Wherever a method is named below, the value is a machine-learned estimate of what it would give, not a calculation or measurement. Some random noise has been added.

The ML-r2SCAN result for the interfacial segregation energy of YGa6 on Si(111) with a single P atom replacing Si at the interface (remark: an idealized interface) is -0.87 eV.
Based on ML-HSE06, the association energy (energy released on pairing, with all species neutral) for SnO2 (P42/mnm) containing a single vanadium atom replacing Sn and Re substituting for Sn as nearest neighbours is estimated at 2.0 eV.
For the segregation energy per dopant atom of an interface between Hf2Ga3 (relaxed from COD 1522706) and Ge(111) containing interstitial Al (remark: an idealized interface), ML-r2SCAN yields -2.60 eV.
Estimated pair binding strength (energy by which the neutral pair lies below its separate neutral constituents) for the centre in GaN (P63mc) resulting from the capture of a single Zr interstitial by a vacancy on the N sublattice (ML-HSE06): 1.8 eV.
At the ML-HSE06 level, the pair binding strength (energy by which the neutral pair lies below its separate neutral constituents) for TiO2 (P42/mnm) containing an interstitial O atom and one Sc atom in an interstitial position as nearest neighbours is 2.87 eV.
The ML-HSE06 value of the interstitial-to-cluster binding energy for Al at an interstitial site added to the vacancy-dopant cluster Ga3V in silicon (remark: all defects neutral) is about 3.7 eV.
Within the ML-r2SCAN approximation, the interfacial dopant segregation energy for one N atom in an interstitial position at the interface between Li and Si(001) (remark: an idealized interface) takes the value about -1.6 eV.
When Te on a host lattice site where ScPd2Ga (relaxed from COD 1523491) meets Si(001) (remark: an idealized interface) is treated with ML-r2SCAN, the energy of segregation (dopant at the optimal interface site minus dopant in the semiconductor) is about -1.78 eV.
In the ML-HSE06 description of a complex of Sb on the In sublattice and the Al_i defect at nearest-neighbour separation in zinc-blende InP, the pair dissociation energy (energy needed to split the neutral pair into isolated neutral defects) is about 0.8 eV.
ML-HSE06 | the Sc_Ga substitutional defect adjacent to substitutional Ge on the Ga site in zinc-blende GaP | complex binding energy (sum of the two neutral formation energies minus that of the neutral pair) | about 0.9 eV
The short answer is that the ML-HSE06 neutral binding energy (referenced to the two isolated neutral defects, positive if pairing is favoured) for Bi at a site normally held by Ge and a monovacancy in adjacent positions in the germanium lattice is 1.7 eV.
The ML-r2SCAN+rVV10 work of separation (relaxed, with the impurity staying on whichever surface gives the lower energy) for Sc(0001) on CrB-type VB(111) with S impurities at 3.4e14 cm⁻² trapped beneath the film (remark: this method has passed no lab check, and failed one on pairs that react) is about 3.2 J/m2.
For the nearest-neighbour pair of H occupying one O site and Br at a site normally held by O in BeO (remark: all defects neutral), the defect-pair binding energy at the ML-HSE06 level of theory is 3.9 eV.
We consider Zn at an interstitial site placed at the amorphous Hf0.6Mg0.4O1.6-on-Si(001) interface (remark: an idealized interface; a learned potential made the glass), for which the ML-r2SCAN interface segregation energy is -1.29 eV.
Method: ML-r2SCAN; property: relaxed work of adhesion; structure: MoSi2(001) (molybdenum disilicide structure) coated with Al(001), with H impurities at 8.7e14 cm⁻² at the boundary (remark: not checked against measurements); value: about 1.26 J/m2.
